At the ML-r²SCAN level, Ca7YB40Rh4 in C2/m shows a lowest-energy plasmon of 18 eV.